# ML estimates for known or invented materials

AgSn2Te4 [R-3m] / ML-r2SCAN+rVV10 / ρλ figure of merit along the worst transport axis 44.5 ×10⁻¹⁶ Ω m²
Al2Ir3Y [P6/mmm] / ML-r2SCAN / ρλ figure of merit along the worst transport axis 24.2 ×10⁻¹⁶ Ω m²